Estimates, from a fitted model

For each compound: ML-estimated volume per atom [Å³]; ML-estimated θ_D [K]; ML-estimated shear modulus [GPa]; ML-estimated Young modulus [GPa]
C1 F2 O3 Sr2: 13.3, 372, 32.2, 80
Cl2 O2 S2 Se1: 23, 172, 6.3, 16
Br1 Ni1 Se3: 23, 187, 15.3, 39
F2 Fe2 O4 Ti1: 11.5, 522, 61, 160
Rb2SrV4O12: 17.6, 310, 21.3, 56
Cl1 Eu3 O8 Si2: 13.6, 409, 53, 140
NiGe4P4 (space group P1): 18.1, 431, 56, 140
Cd1 Er1 Ni4: 14.3, 321, 59, 160
YbPt5: 17.6, 258, 84, 220
TeS2O9: 13.5, 287, 17.4, 42
B3 Cl5 H5 N1 Nb1: 16.5, 213, 6.2, 16
SnH8C4Cl4O2: 14.2, 200, 5.1, 13
NaNi$_{1.6}$Co$_{0.4}$O$_{4}$: 10.8, 421, 41.6, 110
As4 Na1 O12 Tb1: 13.5, 393, 34.3, 90
O1 P1 Ta1: 13.6, 423, 100, 250
Br1 O3 Se1 Tm1: 18.8, 229, 20.0, 52
Li2 Mo1 O12 Rb1 V3: 14.3, 350, 23.3, 60
Mn2 Na2 O17 Ru2 Zn6: 11.5, 416, 43.3, 110
SrSm2NiO5: 13.7, 372, 69, 170
Cs10Ti2Os3Br30: 34, 109, 5.7, 15
Bi7 C12 Ca21 Ni8: 21, 271, 30.2, 77
Cl5 Co1 H2 K2 O1: 21, 211, 8.1, 21
Al3 O2 Si2: 15.0, 563, 59, 150
Ge$_{0.9}$Si$_{0.1}$I$_{2}$: 36, 130, 8.9, 22
H3 I1 O6 S1 (space group P$\bar{1}$, triclinic): 12.2, 237, 10.8, 28
AgH5O3TeIN (space group P-1): 14.3, 176, 8.0, 21
Al1 O8 Pr4 Si1 Ta1: 14.7, 397, 68, 170
As2 Cl1 Nd5 O10: 15.9, 332, 41.0, 110
Ni$_{2}$P$_{3}$H$_{17}$C$_{4}$O$_{9}$F$_{2}$ (space group P$\bar{1}$, triclinic): 8.9, 405, 15.7, 39
Co1 Cr1 Pd2: 13.7, 360, 73, 200
B4 Ga1 Li3 O9: 9.6, 571, 40.9, 100
Eu3Te2F4: 21, 220, 24.8, 63